crystal, space group, system, method, remark, result
GeSe2, P-3m1, "neutral Ge vacancy, Ge-rich chemical potentials", ML-r2SCAN+rVV10, -, E_f 2.13 eV
SrAl2SiSe3N2, P212121, "(011) surface, from the bulk band edges", ML-HSE06, -, ionization potential (IP) 6.09 eV
Ni43W34Ga12B11 glass, -, -, ML-r2SCAN, a learned potential made the glass, formation energy E_f 0.07 eV per atom
PbC12N4H10I2, P-1, -, ML-r2SCAN+rVV10, -, bulk modulus 13.9 GPa
HfGaSi, Cmcm, (110) surface, ML-r2SCAN, -, γ_surf 1.53 J/m^2
Se36As29Sb23Ge12 glass, -, -, ML-r2SCAN+rVV10, a learned potential made the glass, mass density 5.02 g/cc
BaZrS3/Sr0.5Pb0.5Zr0.75Ti0.25O3 interface (substrate: BaSnO3(001)), -, -, an ML model of a dielectric-dependent hybrid + SOC, this method failed a lab check, conduction band offset of the second layer with respect to the first layer 0.81 eV
Sc2InCoSe4, P-3m1, -, ML-HSE06, -, predicted electronic band gap 0.61 eV
SiLa6Sb2S, R3m, -, ML-r2SCAN+rVV10, -, bulk modulus 54 GPa
HgSb2O6, P-31m, carriers: electrons, "ML-HSE06 with spin-orbit coupling where it matters, over all directions", -, electron effective mass m* 0.220 m₀
In0.3125Ga0.6875As/In0.875Al0.125As interface (substrate: GaAs(110)), -, -, ML-HSE06 + SOC, this method failed a lab check, conduction band offset of the second layer with respect to the first layer -0.15 eV
monolayer WSi2N4/IrO2 (110), -, -, ML-r2SCAN+rVV10, -, energy per unit area to separate the interface into unrelaxed slabs 0.55 J/m^2
Cs3Sn2Ge4S12, R-3, -, ML-r2SCAN+rVV10, -, heat of formation -0.74 eV per atom
Sc2Mn2Cr4Cu4Se15, C2/m, (13-1) surface, ML-r2SCAN, -, electron work function 5.47 eV
Sr2Pu4Ag3Br21, P1, -, ML-HSE06, -, predicted electronic band gap 1.46 eV
Ge/Al0.25Ga0.75As0.625P0.375 interface (substrate: Si(001)), -, -, ML-HSE06 + SOC, this method failed a lab check, valence band offset of the first layer with respect to the second layer 0.97 eV